# Surrogate-model predictions for real and hypothetical materials (not first-principles results)

Within ML-DD-RSH-CAM, In replacing Si (InSi) in Ca<sub>2</sub>O<sub>10</sub>Si<sub>2</sub>SnTi in P-1 (remark: further charges may be stable) is found to have a (0/-) level relative to the valence band maximum of 2.4 eV.